Output of a DFT surrogate for known or invented materials

With an ML model of an optimally tuned hybrid with spin-orbit coupling, we obtain for pyrochlore Cd2Sb2O7 a predicted electronic band gap of 2.99 eV.

Calculations on the (1 0 0) Na2Sn3Br8 surface (space group C2/m) with ML-DFT-r2SCAN yield a VBM depth below vacuum of 6.09 eV.

Calculations on R-3m Ba3P2O8(0001) on P4/nmm ThOSe(001) with ML-r²SCAN+rVV10 (remark: this method failed a lab check) yield a work of interfacial separation of 0.26 J m⁻².

With ML-r²SCAN+rVV10 with HSE06 band edges, we obtain for a La_i center in LaF3 (space group P63/m) (in the growth that favours it most) (remark: further charges may be stable) a formation energy with the Fermi level at midgap of -2.17 eV.

Calculations on trigonal BaSb2O6(10-12) grown on monoclinic As2Te3(100) with ML-r²SCAN+rVV10 (remark: this method failed a lab check) yield a work of interfacial separation of 0.32 J m⁻².

Calculations on the (0 2 1) Mg7BeTe7S surface (space group Pmm2) with ML-r²SCAN+rVV10 yield a VBM depth below vacuum of 5.99 eV.

Calculations on Sn6GeO8 (space group P63mc) with ML-DFT-HSE06 yield a predicted electronic band gap of 2.64 eV.

With ML-r²SCAN+U, we obtain for Ni2O(O2) (space group R-3) an incompressibility of 198 GPa.

Calculations on YAlSe2Cl2 (space group P2/c) with ML-DFT-r2SCAN yield a r2SCAN electronic dielectric constant of 3.79.

Calculations on Y16Co4Sn3Sb9 (space group P31m) with ML-DFT-r2SCAN yield a ΔE_f of -0.98 eV per atom.

With ML-r²SCAN+rVV10 with HSE06 band edges, we obtain for Mn5Si3-type Y5Si3(10-10) on a rhombohedral SnSb2Te4(0001) substrate (remark: this method failed a lab check) a Φ_Bn of 0.01 eV.

With ML-r²SCAN+rVV10, we obtain for cubic ScNiSb(110) grown on C15 PrPt2(111) (remark: this method failed a lab check) a work of interfacial separation of 2.74 J m⁻².

With ML-r²SCAN, quasi-harmonic to first order, we obtain for Ti2S (space group Pnnm) a mean linear thermal expansion coefficient at 300 K from r2SCAN of 9.2 ×10⁻⁶ K⁻¹.

Calculations on the Al0.3125In0.6875As/Al0.25Ga0.75As0.875P0.125 interface, pseudomorphic on GaSb(001) with ML-HSE06+SOC (remark: this method failed a lab check) yield an electron barrier from In0.6875Al0.3125As into Al0.25Ga0.75As0.875P0.125 of 0.07 eV.

Calculations on CdWTaO6 (space group P42nm) with ML-DFT-HSE06 yield a predicted electronic band gap of 2.08 eV.

With ML-r²SCAN, quasi-harmonic to first order, we obtain for VCoSi2 (space group P21) a mean linear thermal expansion coefficient at 300 K from r2SCAN of 8.8 ×10⁻⁶ K⁻¹.

Calculations on AlV8N9 (space group P63/mmc) with ML-DFT-PBEsol yield a resistivity ρ at 300 K of 24.3 micro-ohm cm.

With ML-DFT-HSE06, we obtain for Ba2CdN2 (space group I4/mmm) an electronic part of the relative permittivity (ε_el) of 6.17.

Calculations on amorphous W53Ge24Te23 with ML-DFT-r2SCAN (remark: a learned potential made the glass) yield a static k value of 19.1.

Calculations on Sc6Mo5Re (space group Cm) with ML-DFT-r2SCAN yield a Drude plasma frequency of 2.57 eV.

Calculations on the (0 0 1) NaAlH3BP2O10 surface (space group C2/c) with ML-DFT-PBEsol yield a VBM depth below vacuum of 7.07 eV.

Calculations on Ra2Zn3O2F6 (space group P-1) with ML-DFT-r2SCAN yield an incompressibility of 71 GPa.

With ML-r²SCAN+rVV10 with HSE06 band edges, we obtain for a Cl_Se center in AsSe2 (space group C2/m) (remark: further charges may be stable) a (1+/0) donor level above the valence band of 0.97 eV.

With ML-r²SCAN+rVV10, we obtain for amorphous Ti18Ge16Se66 (remark: a learned potential made the glass) an elastic modulus of 21.7 GPa.